Machine-learning estimates, not calculations

BaBr2(100) [Pnma] with an YCu5(10-10) [P6/mmm] overlayer; ML-r2SCAN+rVV10 (remark: this method failed a lab check: work of separation); W_sep: 0.58 J/m²
SrMg(100) [Pm-3m] with a PtSb(10-10) [P63/mmc] overlayer; ML-r2SCAN+rVV10; W_sep: 1.92 J/m²
Pt2Ge3(001) [Pnma] with a ThNi2(0001) [P6/mmm] overlayer; ML-r2SCAN+rVV10; W_sep: 3.37 J/m²
YP(100) [Fm-3m] with a Sc2C(0001) [P-3m1] overlayer; ML-r2SCAN+rVV10; W_sep: 1.91 J/m²
InTe(100) [Fm-3m] with a MoO2(001) [P42/mnm] overlayer; ML-r2SCAN+rVV10; W_sep: 0.91 J/m²
BaMoO3(100) [Pm-3m] with a SmRh(100) [Pm-3m] overlayer; ML-r2SCAN+rVV10; W_sep: 3.08 J/m²
MgI2(0001) [P-3m1] with a B6As(01-12) [R-3m] overlayer; ML-r2SCAN+rVV10; W_sep: 0.14 J/m²
AlNbO4(001) [C2/m] with a La2O3(01-11) [P-3m1] overlayer; ML-r2SCAN+rVV10; W_sep: 1.21 J/m²
Fm-3m PrN(100) on Fm-3m PbS(111); ML-r2SCAN+rVV10; W_sep: 0.44 J/m²
Rb2O(111) [Fm-3m] with a Nb(100) [Im-3m] overlayer; ML-r2SCAN+rVV10 (remark: this method failed a lab check: work of separation); W_sep: 0.44 J/m²
BaTe(100) [Fm-3m] with a TiW(100) [Fd-3m] [bcc (100)] overlayer; ML-r2SCAN+rVV10 (remark: this method failed a lab check: work of separation); W_sep: 1 J/m²
InAs(110) [F-43m] with a SnSe(100) [Pnma] overlayer; ML-r2SCAN+rVV10; W_sep: 0.33 J/m²
YGe(010) [Cmcm] with an In(001) [I4/mmm] overlayer; ML-r2SCAN+rVV10; W_sep: 1.49 J/m²
TaP(001) [I41md] with a VIr3(110) [Pm-3m] overlayer; ML-r2SCAN+rVV10; W_sep: 5.45 J/m²
InSe(0001) [R3m] with an YCu5(10-10) [P6/mmm] overlayer; ML-r2SCAN+rVV10 (remark: this method failed a lab check: work of separation); W_sep: 1.4 J/m²
Fm-3m LiF(100) on Fd-3m Si(111); ML-r2SCAN+rVV10; W_sep: 0.47 J/m²
P42/mnm RuO2(100) on I4/mmm VNi3(101); ML-r2SCAN+rVV10; W_sep: 5.19 J/m²
Cmc21 MoP2(010) on Fm-3m CdF2(111); ML-r2SCAN+rVV10 (remark: this method failed a lab check: work of separation); W_sep: 0.93 J/m²
Ni2Ge(100) [Pnma] with a Li(100) [Im-3m] overlayer; ML-r2SCAN+rVV10; W_sep: 2.23 J/m²
P63mc AlN(10-10) on Pnma Ca2Sn(100); ML-r2SCAN+rVV10; W_sep: 1.54 J/m²
YSi2(103) [I41/amd] with a WC(10-11) [P-6m2] overlayer; ML-r2SCAN+rVV10; W_sep: 3.33 J/m²
TiSi2(111) [Fddd] with a LaSn3(100) [Pm-3m] overlayer; ML-r2SCAN+rVV10; W_sep: 1.83 J/m²
CsICl2(12-32) [R-3m] with an In(001) [I4/mmm] overlayer; ML-r2SCAN+rVV10 (remark: this method failed a lab check: work of separation); W_sep: 0.71 J/m²
Ta(100) [Im-3m] with a HoRh(110) [Pm-3m] overlayer; ML-r2SCAN+rVV10; W_sep: 3.7 J/m²
Ti6Ge5(010) [Ibam] with a Ca(111) [Fm-3m] overlayer; ML-r2SCAN+rVV10; W_sep: 1.93 J/m²
Ti6O(0001) [P-31c] with a ZrS(001) [P4/nmm] overlayer; ML-r2SCAN+rVV10; W_sep: 3.04 J/m²
P6422 TaSi2(0001) on R-3c GaF3(0001); ML-r2SCAN+rVV10 (remark: this method failed a lab check: work of separation); W_sep: 2 J/m²
Pm-3m ScPt3(111) on P63/mmc Ru(10-11); ML-r2SCAN+rVV10; W_sep: 4.75 J/m²
WSi2(110) [I4/mmm] with a NbN(100) [Fm-3m] overlayer; ML-r2SCAN+rVV10; W_sep: 2.79 J/m²
CuAl(10-1) [C2/m] with an Ag3Sn(001) [Pmmn] overlayer; ML-r2SCAN+rVV10; W_sep: 1.91 J/m²
P-3m1 Ta2C(0001) on Imm2 SrSi6N8(010); ML-r2SCAN+rVV10 (remark: this method failed a lab check: work of separation); W_sep: 3.34 J/m²
Im-3m Nb(111) on P43212 Cu2S(101); ML-r2SCAN+rVV10 (remark: this method failed a lab check: work of separation); W_sep: 3.4 J/m²